Estimated by a model fitted to DFT

compound	space group	system	method	result
diamond	-	nearest-neighbour pair of the Be interstitial and the Si-on-C substitution	surrogate HSE06	binding energy with the Fermi level at mid-gap -0.11 eV
wurtzite BeO	P63mc	nearest-neighbor pair of iron substituting for beryllium and chlorine at an oxygen site	ML-predicted HSE06	binding energy (positive if they attract) (Fermi level at the conduction band's bottom) 0.87 eV
hexagonal La2O3	P-3m1	Cu on La's site next to Ga on La's site	estimated HSE06	binding energy (positive if they attract) (Cu_La(-2) + Ga_La(-2) → Cu_La–Ga_La(-4)) 0.04 eV
4H-SiC	-	Sn on Si's site next to interstitial F	estimated HSE06	binding energy (positive if they attract) (between neutral defects) 0.19 eV
crystalline InGaZnO4, with Ga and Zn ordered in rows	-	Nb replacing an In atom beside a La_In substitution	estimated HSE06	binding energy of the +2 complex 0.19 eV
β-Ga2O3	-	1NN complex of a single Ga vacancy with Na at an interstitial site	ML-predicted HSE06	binding energy (attraction positive) for v_Ga(-3) + Na_i(+1) → v_Ga–Na_i(-2) 2.72 eV
rhombohedral perovskite LaAlO3	-	C at an interstitial site next to the C-on-La substitution	ML-HSE06	binding energy (attraction positive) for C_La(-1) + C_i(-1) → C_La–C_i(-2) 3.85 eV
alpha-quartz SiO2	-	B on the Si sublattice in the first coordination shell of substitutional Ca on the Si site	ML-predicted HSE06	binding energy at E_F = the conduction band's bottom -1.44 eV
wurtzite GaN	P63mc	Hf_Ga-Mn_Ga pair	ML-predicted HSE06	binding energy of the complex formed via Hf_Ga(+1) + Mn_Ga(-1) → Hf_Ga–Mn_Ga(0) 0.62 eV
hafnon, HfSiO4	-	vacancy left by a missing Si atom next to Cu at an interstitial site	surrogate HSE06	binding energy, neutral complex from neutral partners 7.9 eV
zinc-blende InP	-	Zr_In-V_In complex	ML-predicted HSE06	reaction energy gain for Zr_In(+1) + v_In(0) → Zr_In–v_In(+1) 0.15 eV
zinc-blende SiGe	-	substitutional P on the Si sublattice paired with a N_i interstitial, an ordered alloy	surrogate HSE06	binding energy of the pair in charge state +1 0.26 eV